Compound  Symmetry  Case  Theory  Remark  Result
Rb2Te3  #62  fluorine on the tellurium site, optimal growth conditions for forming the defect  ML-r2SCAN+rVV10 with HSE06 band edges  further charges may be stable  defect formation energy E^f for a mid-gap Fermi level 1.2 eV
In2Se3  #9  lithium on the indium site, optimal growth conditions for forming the defect  ML-r2SCAN+rVV10 with HSE06 band edges  further charges may be stable  defect formation energy E^f for a mid-gap Fermi level 1.2 eV
MgZr3Cd3O10  P-4m2  In on Cd's site, in the growth that favours it most  ML-r2SCAN with HSE06 band edges  further charges may be stable  defect formation energy E^f for a mid-gap Fermi level -1.0 eV
Ag2YAlTe4  #121  iridium on the aluminum site, optimal growth conditions for forming the defect  ML-r2SCAN+rVV10 with HSE06 band edges  further charges may be stable  defect formation energy E^f for a mid-gap Fermi level 2.2 eV
As2S3  #14  oxygen on the arsenic site, optimal growth conditions for forming the defect  ML-r2SCAN+rVV10 with HSE06 band edges  further charges may be stable  defect formation energy E^f for a mid-gap Fermi level 1.6 eV
AgMg2InS4  I-42m  Sr on Ag's site, in the growth that favours it most  ML-r2SCAN with HSE06 band edges  further charges may be stable  defect formation energy E^f for a mid-gap Fermi level 1.2 eV
MgBeS2  #122  native sulfur interstitial, optimal growth conditions for forming the defect  ML-r2SCAN+rVV10 with HSE06 band edges  further charges may be stable  defect formation energy E^f for a mid-gap Fermi level 1.9 eV
YIn10N11  #2  indium on the nitrogen site, optimal growth conditions for forming the defect  ML-r2SCAN with HSE06 band edges  further charges may be stable  defect formation energy E^f for a mid-gap Fermi level 1.9 eV
Rb3Li9Ag4O8  #20  native silver interstitial, optimal growth conditions for forming the defect  ML-r2SCAN with HSE06 band edges  further charges may be stable  defect formation energy E^f for a mid-gap Fermi level 2.1 eV
AgTaO3  R-3  interstitial Zn  an ML model of the study of a defect (r2SCAN, against HSE06's band edges, with one trapped carrier's self-interaction removed)  further charges may be stable  energy of formation of the defect with the Fermi energy at the gap centre, in the growth limit that favours it 2.6 eV
Mg4Nb2O9  P-3c1  interstitial Al  an ML model of the study of a defect (r2SCAN, against HSE06's band edges)  further charges may be stable  energy of formation of the defect with the Fermi energy at the gap centre, in the growth limit that favours it -0.9 eV
Mo2O4(P2O7)  #62  niobium on the molybdenum site, optimal growth conditions for forming the defect  ML-r2SCAN with HSE06 band edges  further charges may be stable  defect formation energy E^f for a mid-gap Fermi level 2.6 eV